Estimates, from a fitted model

Each compound, then its ML-estimated band gap [eV]
ZnN₂I₂F₂: 2.42
Na3BSe3: 2.89
BaNa₂AgB₅O₁₀: 3.18
Ga₀.₆₉Al₀.₃₁Se [P-6m2]: 2.24
Zn₀.₉Mg₀.₁S: 3.67
HfMgN₂: 2.58
Ba2As0.9Bi1.1S5: 1.67
Al₉Fe₂Ge₄HO₂₄: 3.94